Machine-learning estimates, not calculations

{"formula": "3C-silicon carbide", "case": "vacancy-mediated vanadium diffusion on the C sublattice, neutral", "xc": "estimated HSE", "migration barrier [eV]": 5.16}
{"formula": "monoclinic HfO2", "case": "W substituting for Hf as a nearest neighbour of one B atom in place of a host Hf atom", "xc": "ML-predicted HSE06", "binding energy (positive if they attract) (B_Hf(-1) + W_Hf(+1) → B_Hf–W_Hf(0)) [eV]": 0.67}
{"formula": "α-Al2O3", "sg": "R-3c", "case": "In at a site normally held by Al immediately neighbouring a single Si atom replacing Al", "xc": "ML-estimated HSE06", "remark": "shallow levels aren't counted", "ε(+1/-1) − E_V [eV]": 6.77}